ML estimates for possibly hypothetical materials (not simulated directly)

crystal	theory	result
BaSe3(001) (P-421m)/CuInS2(103) (I-42d) stack	ML-r²SCAN+rVV10 with HSE06 band edges	valence band lineup (BaSe3 measured from CuInS2) -0.6 eV
BaWO4(001) (I41/a)/SrCl2(110) (Fm-3m) stack	ML-r²SCAN+rVV10 with HSE06 band edges	valence band lineup (BaWO4 measured from SrCl2) -0.5 eV
InN(11-20) (P63mc)/CaSb2O6(10-12) (P-31m) stack	ML-r²SCAN+rVV10 with HSE06 band edges	valence band lineup (InN measured from CaSb2O6) 2.5 eV
CaCl2(110) (Pnnm)/GaAs(111)A (F-43m) stack, coincidence cell 3	ML-r²SCAN+rVV10 with HSE06 band edges	valence band lineup (CaCl2 measured from GaAs) -3.6 eV
Y3Al5O12(110) (Ia-3d)/SiO2(10-11) (P3221) stack, coincidence cell 2	ML-r²SCAN+rVV10 with HSE06 band edges	valence band lineup (Y3Al5O12 measured from SiO2) 1.0 eV
PbBrF(001) (P4/nmm)/CdS(110) (F-43m) stack	ML-r²SCAN+rVV10 with HSE06 band edges	valence band lineup (PbBrF measured from CdS) -1.0 eV
Ca3BiN(110) (Pm-3m)/CuScO2(10-10) (P63/mmc) stack	ML-r²SCAN+rVV10 with HSE06 band edges	valence band lineup (Ca3BiN measured from CuScO2) 3.2 eV
TiO2(112) (I41/amd)/Y2O3(110) (Ia-3) stack	ML-r²SCAN+rVV10 with HSE06 band edges	valence band lineup (TiO2 measured from Y2O3) -0.3 eV
SrCl2(111) (Fm-3m)/Ba2ZrO4(001) (I4/mmm) stack	ML-r²SCAN+rVV10 with HSE06 band edges	valence band lineup (SrCl2 measured from Ba2ZrO4) -2.4 eV
BaCO3(100) (Pnma)/GeO2(100) (P42/mnm) stack	ML-r²SCAN+rVV10 with HSE06 band edges	valence band lineup (BaCO3 measured from GeO2) 0.8 eV
Fm-3m NaI(100) on P31c Si3N4(10-10), fit 2	ML-r²SCAN+rVV10 with HSE06 band edges	valence band lineup (NaI measured from Si3N4) 0.4 eV
Ba2ZnSb2(011) (Ibam)/YCrO3(100) (Pnma) stack	ML-r²SCAN+rVV10 with HSE06 band edges	valence band lineup (Ba2ZnSb2 measured from YCrO3) 2.7 eV